Estimates for ideal, clean interfaces

When tetragonal ZnF2(100) on top of cubic PbTe(100) is calculated with ML-r²SCAN+rVV10, the work of separation is 0.48 J/m².

We ran ML-r²SCAN+rVV10 on cubic ZnS(111)A on top of cubic GaP(111)A and found that its work of separation is 1.09 J/m².